Estimated by a model fitted to DFT

ErMg(110)/NaCl(100) stack by ML-predicted r2SCAN+rVV10 (remark: this method failed a lab check: work of separation) → separation work 0.4 J/m^2